Estimates, from a fitted model

For each compound: ML-estimated bandgap [electron volts]; ML-estimated thermal conductivity [W/(cm K)]; ML-estimated Hill shear modulus [gigapascals]; ML-estimated energy of formation [eV atom⁻¹]
Li1.96Na0.04In2SiSe6 is 2.62 0.0150 15.9 -0.87
hexagonal BC0.02N0.98 [P6_3/mmc] is 5.86 2.44 84 -1.29
MnEu2Si2Te6Se is 1.28 0.0082 15.4 -0.89
F2O9Pb2Ti2.4Zr1.6 is 3.21 0.0136 51 -2.98
In5Sb3Te3 is 0.55 0.0160 16.1 -0.30
HgI0.85F0.15 is 2.03 0.00364 7.7 -0.39
Re3AgNi3F28 is 2.25 0.0124 11.9 -2.07
ErV2FeO8 is 1.97 0.0316 45.7 -2.61
K4HgSb2 is 1.23 0.0104 6.4 -0.50
Fe1.35Ga0.65O3 is 2.22 0.085 76 -1.87
tetragonal CaK2As4O12 [I-4] is 4.81 0.0204 25.0 -1.89
ScN0.94C0.06 is 1.07 0.171 164 -2.06
CsSm0.25Gd0.75O2 is 4.47 0.0158 34.8 -2.93
In1.73Ga0.27Se3 is 1.90 0.0105 15.5 -0.66
tetragonal GaV2ErO8 [I4_1/amd] is 3.27 0.0482 53 -2.74
AlBi2S3.68O0.32Cl is 1.60 0.0065 22.3 -0.87
MnSr3NaN3 is 0.95 0.0195 31.5 -0.72
Y1.96Yb0.04O3 is 5.76 0.096 67 -3.96
Bi2Te2.63Se0.37 is 0.22 0.0106 19.1 -0.18
ZnSbS is 1.14 0.0274 25.5 -0.46
HgSnAg2SrS5 is 1.79 0.00388 18.2 -0.73
ZnHg3(SH2)2 is 2.29 0.0083 8.7 -0.13
Tb11Te6N3O6 is 1.81 0.0255 38.7 -2.62
Ba6LaBi2S6F9 is 2.30 0.0105 26.4 -2.94
Rb2SBr6 is 2.06 0.0065 7.7 -0.95
PPdS0.7O0.3 is 1.34 0.0380 33.9 -0.63
orthorhombic CuGeIrS3.2Se0.8 [Imma] is 1.02 0.0251 43.3 -0.49
RbInSiO4 is 4.55 0.0245 34.1 -2.51
SrHgSn0.7Pb0.3S4 is 2.42 0.0053 18.2 -0.97
Mg0.4Zn0.6O is 4.17 0.176 48.2 -2.32
WPbAg2ClNO4 is 2.86 0.0066 15.4 -1.07
Cd4SiTe6 is 1.54 0.0087 14.3 -0.41